Estimates for ideal, clean interfaces

Compound & Theory & Remark & Work of separation per unit area [J m-2] \\
\hline
Fm-3m ThSe(100) on P42/mnm CrO2(100) & surrogate r2SCAN+rVV10 & - & 3.21 \\
Pm-3m TbZn(100) on I-42d SiO2(100) & surrogate r2SCAN+rVV10 & this method failed a lab check: work of separation & 3.1 \\